Estimates, from a fitted model

# ML-estimated volume per atom [Å³]; ML-estimated shear modulus [gigapascals]; ML-estimated enthalpy of formation [eV/atom]; ML-estimated θ_D [K]
As3NaO12Ti2 13.3 44 -2.1 478
MnCo2SiH2O6 10.3 41 -1.9 472
Ba0.872Ca0.983Sr0.147C2O5.82Se0.18 13.4 27 -2.5 360
AsBiK2O8W 16.3 22 -1.9 259
H2O17P4Sr2Te2 12.8 30 -2.2 362
FeH4O9Te2 10.3 39 -1.2 423
AsRhS4 20 25 -0.36 279
InSb3Zr2 24 51 -0.65 277
B3O10YZn4 11.0 48 -2.5 479
Al2F8H6O8SeSr3 (space group C2/c) 11.1 29 -2.6 402
F6MoO2 14.6 8 -1.8 203
Au2NdZn (space group Fm-3m) 20 20 -0.66 162
Cl6Hg6P4Si 24 14 -0.61 158
lithium magnesium germanate (Li2MgGeO4) 10.9 47 -2.5 587
Tm3Fe5O12 11.6 74 -2.6 504
Br5C6Li4Mo2O4 19.9 9 -1.0 198
DyPtS 19.5 47 -1.5 242
ScGe3 18.0 52 -0.48 370
Lu3LaC6H6N6O3 (space group P6_3/mcm) 11.4 28 -1.0 320
InLaS3 23 30 -1.6 277
AsCsEuO4 17.9 23 -2.5 251
BrCr3O12Sr5 15.9 31 -2.7 349
Rb3Bi2N2Cl7O6 23 7.2 -1.2 152
Pd0.85Ni0.15Ge 15.5 50 -0.44 306